{"formula": "Au3AsS4", "sg": "No. 31", "xc": "ML-r2SCAN", "vibrational free energy (50 K) [meV/atom]": 30.7}